Predictions of a model fitted to DFT for known or invented materials.

Q: What does ML-DFT (r2SCAN) give for LaHf2CuGa2 [#65]?
A: The lowest of the three principal unscreened plasma energies is 2.3 eV.

Q: What does ML-DFT (r2SCAN) give for Mg4InPdGe2 [#225]?
A: The lowest of the three principal unscreened plasma energies is 4.6 eV.

Q: What does ML-DFT (r2SCAN) give for Ti6NiBi2 [#189]?
A: The lowest of the three principal unscreened plasma energies is 1.2 eV.

Q: What does ML-DFT (r2SCAN) give for RuPd2Si [P63/mmc]?
A: The lowest of the three principal unscreened plasma energies is 3.6 eV.